Estimated by a model fitted to DFT

According to ML-estimated HSE06 hybrid DFT, a Fe-on-Zr substitution next to a Si-on-Hf substitution in monoclinic HfZrO4 (Pc, #7) (ordered alloy structure) (remark: shallow levels aren't counted) has a (+/0) level relative to the valence band maximum of 0.99 eV.
According to ML-HSE06 hybrid DFT, a Na-on-Al substitution next to a Si-on-Al substitution in AlN (remark: shallow levels aren't counted) has a (2+/+) level relative to the valence band maximum of 0.02 eV.